Hf$_{6}$ZnIn$_{2}$ (space group P$\bar{6}$2m, no. 189), (10$\bar{1}$1) slab | ML-RPBE | energy of adsorption of CH$_{3}$ (GGA-RPBE): -0.19 eV
Ti$_{2}$InN (space group P$\bar{3}$m1, no. 164), (11$\bar{2}$1) slab | an ML model of the study of adsorption in HSE06+D4 (starting from r²SCAN's structures) | oxygen adsorption energy E$_{ads}$ at the HSE06-D4 level: -2.39 eV
LaMoO$_{4}$Br (space group C2/m, no. 12), (001) slab | an ML model of the study of adsorption in HSE06 (starting from r²SCAN's structures) | HSE06 ΔE$_{ads}$(H): 0.16 eV
MgCu$_{4}$Te$_{24}$Pt$_{3}$Rh$_{8}$ (space group P$\bar{3}$1m, no. 162), (0001) slab | ML-DFT-r2SCAN | adsorption energy E$_{ads}$ of C at the r2SCAN level: 4.31 eV
Mg2V2O7 (space group C2/c), (11-1) surface | ML-DFT-r2SCAN | adsorption energy E$_{ads}$ of Cl at the r2SCAN level: 0.66 eV
CoRh$_{3}$ (space group Pm$\bar{3}$m, no. 221), (111) slab | ML-RPBE | RPBE adsorption energy of N: -0.24 eV
YZrZn3 (space group Cmcm), (010) surface | ML-RPBE | RPBE adsorption energy of O: -2.26 eV
Sc$_{4}$MgFe$_{2}$Ni (space group I4/mmm, no. 139), (001) slab | ML-RPBE | energy of adsorption of CH$_{3}$ (GGA-RPBE): 0.37 eV
Sr$_{2}$YO$_{3}$ (space group P6$_{3}$mc, no. 186), (0001) slab | an ML model of the study of adsorption in HSE06+D4 (starting from r²SCAN's structures) | oxygen adsorption energy E$_{ads}$ at the HSE06-D4 level: -1.93 eV
La5Ag4Ga (space group P4/mmm), (201) surface | ML-DFT-r2SCAN | adsorption energy E$_{ads}$ of O at the r2SCAN level: -2.96 eV
Hf$_{4}$CO$_{2}$ (space group R$\bar{3}$m, no. 166), (10$\bar{1}$7) slab | ML-RPBE | RPBE adsorption energy of C: 0.36 eV
ReSi$_{7}$O$_{16}$ (space group P1, no. 1), (101) slab | an ML model of the study of adsorption in HSE06 (starting from r²SCAN's structures) | HSE06 ΔE$_{ads}$(H): -1.36 eV